A fitted model's guesses for known or invented materials (not simulated directly)

[ML-r2SCAN + SOC] NaY(SiO₃)₂ in No. 15: r2SCAN gap with the coupling = 5.68 eV
[ML-r2SCAN+rVV10] BaCu₅GeB₃Se₄S₆ in No. 11: longitudinal sound speed = 4.48 km/s
[ML-DFT-r2SCAN] Al₄Pd₂Cu in No. 166: unscreened plasma energy of free electrons = 7.25 eV
[ML-DFT-r2SCAN] Co₂Pt₂Rh in No. 12: highest plasma frequency = 5.57 eV
[ML-r2SCAN+rVV10 and r2SCAN] MgBeTe₂ in No. 122: largest shear d = 2.56 pC/N
[ML-r2SCAN+rVV10] AgAl₄P₃Se₂ in No. 65: net magnetic moment = 0.000 μB/atom
[ML-r2SCAN shifted to the HSE06 gap] Y₆MnSi₂S₁₄ in No. 143: estimated onset above band gap = 0.266 eV
[ML-r2SCAN+rVV10] cadmium selenide (CdSe) in No. 186: estimated least direct gap slope with log volume = -2.28 eV